# Values estimated by a neural network for real and hypothetical materials (not simulated directly)

With ML-r²SCAN, we obtain for Ni12CoGe3 in Pm-3m an imaginary part of the interband dielectric function at 0.75 eV of 74.